Formula; Functional; Ec − EF at the interface [eV]
Mo (110) on BaO-terminated BaSnO3 (001); ML-r2SCAN+rVV10 with HSE06 band edges; -0.64
Cr (110) on LiF (001); ML-r2SCAN+rVV10 with HSE06 band edges; 5.62